ML estimates for possibly hypothetical materials:

With ML-r²SCAN+rVV10, we obtain for Zn2MnWS6 in P1 a G of 22.7 GPa. Calculations on Sb2TeS2 in Pnma with ML-r²SCAN+rVV10 yield a G of 13.0 GPa. Calculations on NbIr3 in P63/mmc with ML-r²SCAN yield a G of 202 GPa. Calculations on La7Al38V2Co14 in Cm with ML-r²SCAN yield a G of 78 GPa. Calculations on Ti3Cr3Ir3C5 in P-43n with ML-r²SCAN yield a G of 149 GPa. Calculations on Ca3Y3In2 in P-3 with ML-r²SCAN yield a G of 23.3 GPa. With ML-PBEsol, we obtain for YMn9Fe3Ni3As48Au4 in R-3 a G of 74 GPa. Calculations on Ge2AsTe in P4/mmm with ML-r²SCAN+rVV10 yield a G of 38.0 GPa.